Surrogate-model predictions

ML-r²SCAN+rVV10 run on C2/c Cu6Sn5(001) deposited on Cmcm ScGe2(010) finished: interface separation energy = 2 J m-2
ML-r²SCAN+rVV10 run on Fm-3m Ag(110) deposited on I4_1/a CaZnF4(101) (remark: this method failed a lab check: work of separation) finished: interface separation energy = 0.7 J m-2
ML-r²SCAN+rVV10 run on Al3Sc(111)/Bi2O3(010) (remark: this method failed a lab check: a work of adhesion's change between two substrates) finished: work of interfacial separation per unit area = 1.2 J m-2
ML-r²SCAN+rVV10 run on Im-3m Cr(100) deposited on Pbcn FeAl3Si2(100) finished: interface separation energy = 3.3 J m-2
ML-r²SCAN+rVV10 run on Fm-3m KI(100) deposited on Pnnm RuP2(010) finished: interface separation energy = 0.4 J m-2
ML-r²SCAN+rVV10 run on R3m GeTe(11-20) deposited on Fm-3m Rb2Te(110) finished: interface separation energy = 0.5 J m-2
ML-r²SCAN+rVV10 run on P4_2/mnm RuO2(101) deposited on I4/mmm In(101) finished: interface separation energy = 1.5 J m-2
ML-r²SCAN+rVV10 run on P6_3/mmc Ru(0001) deposited on P4/mmm TiAl(110) finished: interface separation energy = 4.7 J m-2
ML-r²SCAN+rVV10 run on Fm-3m Au(110) deposited on Cmcm Zr3AlN(001) finished: interface separation energy = 3.6 J m-2
ML-r²SCAN+rVV10 run on P41212 TeO2(101) on Pm-3m SrZrO3(100) finished: interface separation energy = 1.3 J m-2
ML-r²SCAN+rVV10 run on Pa-3 PdAs2(100) on F-43m CdSe(100) (remark: this method failed a lab check: work of separation) finished: interface separation energy = 0.8 J m-2
ML-r²SCAN+rVV10 run on Fm-3m Co2MnGa(100) on P42/mnm IrO2(110) finished: interface separation energy = 4 J m-2
ML-r²SCAN+rVV10 run on Pnma Co2Si(001) deposited on Fm-3m DyH2(111) finished: interface separation energy = 2.5 J m-2
ML-r²SCAN+rVV10 run on I4/mmm TaNi2(110) deposited on P6/mmm ScB2(10-11) finished: interface separation energy = 4 J m-2
ML-r²SCAN+rVV10 run on P4/nmm AcOCl(001) deposited on Fm-3m SrS(100) finished: interface separation energy = 0.7 J m-2
ML-r²SCAN+rVV10 run on R-3m Sr2NI(10-14) on P4mm BaTiO3(210) finished: interface separation energy = 2.1 J m-2
ML-r²SCAN+rVV10 run on Pnma Pt2Ge3(100) deposited on Pnma Nb2C(100) finished: interface separation energy = 3.9 J m-2
ML-r²SCAN+rVV10 run on Pm-3m MgAu(100) on Fm-3m TiN(100) finished: interface separation energy = 1.4 J m-2
ML-r²SCAN+rVV10 run on P6_3/mmc C(0001) deposited on Fd-3m HfMo2(111) finished: interface separation energy = 1.3 J m-2
ML-r²SCAN+rVV10 run on R-3m Pt2Te3(0001) deposited on P2_1/c Ba3As14(010) (remark: this method failed a lab check: work of separation) finished: interface separation energy = 0.2 J m-2
ML-r²SCAN+rVV10 run on Fm-3m Co2MnGa(100) on Fm-3m HfC(100) finished: interface separation energy = 3.4 J m-2
ML-r²SCAN+rVV10 run on P4/nmm CuMnAs(001) deposited on P6_3/mcm Ti5Si3(10-10) finished: interface separation energy = 3.7 J m-2
ML-r²SCAN+rVV10 run on P42/mnm Ti2N(210) on P63/mmc Ru(10-10) finished: interface separation energy = 5 J m-2
ML-r²SCAN+rVV10 run on Im-3m Fe(110) deposited on P2_1/m ZrTe3(001) finished: interface separation energy = 1.7 J m-2